Surrogate-model predictions

Compound	Theory	Remark	Work of separation [J/m²]
SrHg (110) (Pm$\bar{3}$m) deposited on HgCdO$_{2}$ (11$\bar{1}$) (C2/m)	ML-r2SCAN+rVV10	this method failed a lab check: work of separation	2.16
TaTe$_{4}$ (100) (P4/mcc) deposited on AgInS$_{2}$ (110) (I$\bar{4}$2d)	ML-r2SCAN+rVV10	this method failed a lab check: work of separation	0.39
Ta$_{2}$Te$_{3}$ (20$\bar{1}$) (C2/m) deposited on RuO$_{2}$ (100) (P4$_{2}$/mnm)	ML-r2SCAN+rVV10	-	0.32
FeNi (001) (P4/mmm) deposited on YAlO$_{3}$ (100) (Pnma)	ML-r2SCAN+rVV10	this method failed a lab check: work of separation	1.9